Estimates for ideal, clean interfaces

ML-predicted r2SCAN+rVV10 gives tetragonal MgGeAs2(100) deposited on triclinic Nb2Se9(010) a work of separation W_sep of 0.57 J m-2.

ML-predicted r2SCAN+rVV10 predicts that orthorhombic NiSi(011) deposited on monoclinic GaTe(20-1) (remark: this method failed a lab check: work of separation) has a work of separation W_sep of 0.4 J m-2.